Estimated by a model fitted to DFT

{"compound": "hexagonal WC (10-10)/hexagonal Ti (0001)", "method": "estimated r²SCAN+rVV10", "ideal work of separation [J/m^2]": 6.39}
{"compound": "cubic GaSb (110)/tetragonal AlInAs2 (112) [zincblende (110)]", "method": "estimated r²SCAN+rVV10", "ideal work of separation [J/m^2]": 1.48}
{"compound": "tetragonal NbAs (103)/rhombohedral PtTe (0001)", "method": "estimated r²SCAN+rVV10", "ideal work of separation [J/m^2]": 0.78}
{"compound": "cubic SrCl2 (110)/rhombohedral RbErS2 (10-14)", "method": "estimated r²SCAN+rVV10", "ideal work of separation [J/m^2]": 0.51}
{"compound": "hexagonal MoTe2 (0001)/trigonal La2O3 (0001)", "method": "estimated r²SCAN+rVV10", "ideal work of separation [J/m^2]": 0.32}
{"compound": "P-6m2 ZrTe(10-10) on P4/mmm MnIr(110)", "method": "estimated r²SCAN+rVV10", "ideal work of separation [J/m^2]": 2}
{"compound": "tetragonal TaAs (001)/hexagonal Dy (10-11)", "method": "estimated r²SCAN+rVV10", "ideal work of separation [J/m^2]": 3.49}
{"compound": "L12 NbIr3 (110)/hexagonal Hf5Si3 (10-10)", "method": "estimated r²SCAN+rVV10", "ideal work of separation [J/m^2]": 6.01}
{"compound": "trigonal NiTe2 (0001)/hexagonal LaCu2 (0001)", "method": "estimated r²SCAN+rVV10", "ideal work of separation [J/m^2]": 1.76}
{"compound": "cubic HfB12 (111)/rosiaite-type PbSb2O6 (11-20)", "method": "estimated r²SCAN+rVV10", "remark": "this method failed a lab check: work of separation", "ideal work of separation [J/m^2]": 3.44}
{"compound": "I4/mmm Gd2BiO2(101) on Pnma ZrPtGe(001)", "method": "estimated r²SCAN+rVV10", "ideal work of separation [J/m^2]": 1.69}
{"compound": "hexagonal NbB2 (0001)/cubic SiC2N4 (111)", "method": "estimated r²SCAN+rVV10", "remark": "this method failed a lab check: work of separation", "ideal work of separation [J/m^2]": 2.16}
{"compound": "orthorhombic NiSi (001)/cementite-type Cr3C (011)", "method": "estimated r²SCAN+rVV10", "ideal work of separation [J/m^2]": 4.18}
{"compound": "cubic Ca (100)/orthorhombic BaCO3 (101)", "method": "estimated r²SCAN+rVV10", "remark": "this method failed a lab check: work of separation", "ideal work of separation [J/m^2]": 0.69}
{"compound": "hexagonal WN (10-10)/tetragonal Ni3P (100)", "method": "estimated r²SCAN+rVV10", "ideal work of separation [J/m^2]": 2.12}
{"compound": "P63/mmc V2AlC(0001) on Fm-3m PbSe(110)", "method": "estimated r²SCAN+rVV10", "remark": "this method failed a lab check: work of separation", "ideal work of separation [J/m^2]": 2.5}
{"compound": "cubic LaB6 (111)/cubic ScPt3 (111)", "method": "estimated r²SCAN+rVV10", "ideal work of separation [J/m^2]": 4.15}
{"compound": "interface between TiAl (101) and fluorite-structured SrF2 (111)", "method": "estimated r²SCAN+rVV10", "remark": "this method failed a lab check: a work of adhesion's change between two substrates", "ideal work of separation [J/m^2]": 0.49}
{"compound": "tetragonal CoGa3 (001)/tetragonal Ni3P (110)", "method": "estimated r²SCAN+rVV10", "ideal work of separation [J/m^2]": 2.66}
{"compound": "orthorhombic CoGe2 (201)/rhombohedral LaCuO3 (10-14)", "method": "estimated r²SCAN+rVV10", "ideal work of separation [J/m^2]": 2.09}
{"compound": "cubic TmAu (100)/hexagonal Cd (10-11)", "method": "estimated r²SCAN+rVV10", "ideal work of separation [J/m^2]": 2.21}
{"compound": "monoclinic NbSb2 (20-1)/monoclinic SrGa4O7 (100)", "method": "estimated r²SCAN+rVV10", "remark": "this method failed a lab check: work of separation", "ideal work of separation [J/m^2]": 1.12}
{"compound": "orthorhombic CoGe2 (201)/orthorhombic Cs2S3 (010)", "method": "estimated r²SCAN+rVV10", "remark": "this method failed a lab check: work of separation", "ideal work of separation [J/m^2]": 0.39}
{"compound": "interface between Pt (001) and tugarinovite-structured MoO2 (100)", "method": "estimated r²SCAN+rVV10", "remark": "this method has passed no lab check, and failed one on pairs that react", "ideal work of separation [J/m^2]": 2.03}